Ba5 Bi5 O13 (No. 5) / ML-r2SCAN shifted to the HSE06 gap / direct absorption at 589 nm: 10.3 per μm
Au6 S9 Sc2 Sr1 (No. 148) / ML-r2SCAN shifted to the HSE06 gap / direct absorption at 589 nm: 0.1 per μm